Properties predicted by machine learning for materials that may not exist.

We ran ML-r²SCAN on BeB12 (space group P-43m) and found that its bulk modulus B is 208 GPa.
When the (10-12) surface of MgAl3B8 (space group P6/mmm) is calculated with ML-vdW-DF3-opt2, the electron work function is 4.31 eV.
We ran ML-r²SCAN on a (0001)-oriented Zr$_{4}$CSb$_{2}$As surface (space group P-3m1) and found that its electron work function is 5.08 eV.
When a (001)-oriented YTe$_{2}$ surface (space group P4/nmm) is calculated with ML-r2SCAN+rVV10, the electron work function is 5.14 eV.
We ran ML-r2SCAN+rVV10 on SnAt2 (space group P63mc) and found that its bulk modulus B is 15.2 GPa.
We ran an ML model of a dielectric-dependent hybrid + SOC on SrHfO$_{3}$/KNbO$_{3}$ on SrTiO$_{3}$(001) (remark: this method failed a lab check) and found that its valence band step from KNbO$_{3}$ to SrHfO$_{3}$ is -0.25 eV.
When cesium tantalate (space group C2/m) is calculated with ML-PBE0, the low-frequency dielectric constant is 16.1.
When a-Si–As–Te–Se (9 at.% Si, 22 at.% As, 51 at.% Te and 18 at.% Se) is calculated with an ML model of a learned potential, the mass density ρ$_{m}$ is 4.84 g/cm^3.
We ran ML-PBEsol on vanadium phosphide (space group P-6m2) and found that its ρ(300 K) is 21.7 μΩ cm.
When Cu$_{5}$Ni$_{6}$Te$_{6}$As$_{6}$O$_{38}$ (space group C2/m) is calculated with ML-r²SCAN, the bulk modulus B is 96 GPa.
When RbGaTe$_{2}$ (space group Cm) is calculated with ML-r2SCAN+rVV10, the isotopically pure average lattice thermal conductivity at 300 K (r2SCAN, BTE) is 0.60 W m⁻¹ K⁻¹.
When V3Ir on AlGaAs2(001) is calculated with ML-r2SCAN with HSE06 band edges (remark: this method failed a lab check), the barrier height Φ$_{Bn}$ is 0.96 eV.
When K$_{2}$HgSiTe$_{4}$ (space group I-42m) is calculated with ML-r2SCAN+rVV10, without spin-orbit coupling, over all directions, the CBM effective mass is 0.31 m_0.
When AgYbV2O7 (space group C2) (at 300 K) is calculated with ML-r²SCAN, the monoisotopic lattice thermal conductivity is 1.26 W m⁻¹ K⁻¹.
When a (011)-oriented Cd$_{3}$(HAsO$_{4}$)(SeO$_{3}$)$_{2}$·H$_{2}$O surface (space group P-1) (from the bulk band edges) is calculated with ML-r²SCAN, the ionization potential (IP) is 7.26 eV.
We ran ML-r²SCAN on a (130)-oriented Sc$_{2}$MoO$_{6}$ surface (space group C2) and found that its ionization potential (IP) is 7.08 eV.
When Na2Tl2Zn2Ga5AgTe12 (space group Pm) is calculated with ML-r²SCAN, the CBM effective mass is 0.32 m_0.
We ran ML-r2SCAN+rVV10 on a (110)-oriented K$_{3}$In$_{2}$TlTe$_{6}$ surface (space group I4/mcm) and found that its ionization potential (IP) is 3.63 eV.
When H$_{\mathrm{i}}$ in magnesium selenate (space group Cmcm) is calculated with ML-r2SCAN with HSE06 band edges (remark: further charges may be stable), the trap level E$_{t}$ − E$_{v}$ (0/1-) is 3.48 eV.
We ran ML-r²SCAN on CaMg2Ga10 (space group Fmmm) and found that its plasma frequency is 6.68 eV.
We ran ML-r2SCAN+rVV10 on v_Ag[0] in Ag2MgSiTe4 (space group I-4) (Ag-rich growth conditions) and found that its defect formation energy is 0.47 eV.
When the RuB$_{2}$(110)/BaSrTi$_{2}$O$_{6}$(100) [perovskite (110)] interface is calculated with ML-r2SCAN+rVV10 with HSE06 band edges (remark: this method failed a lab check), the barrier height Φ$_{Bn}$ is 0.08 eV.
We ran ML-r²SCAN on a (210)-oriented double perovskite Ba$_{2}$ErBiO$_{6}$ surface (remark: 4f levels left out) and found that its ionization potential (IP) is 4.37 eV.
When Cmcm NiB(010) on P63/mmc Ti(0001), fit 4 is calculated with ML-r2SCAN+rVV10 (remark: this method failed a lab check), the work of separation (WoS) is 4.56 J/m².